Crystal  Method  Remark  Young's modulus [GPa]
amorphous Ti73B27  ML-r2SCAN  a learned potential made the glass; the modulus is about 15% above a fully relaxed glass's  143
amorphous Si69Al21Ca10 oxide  ML-r2SCAN+rVV10  a learned potential made the glass  72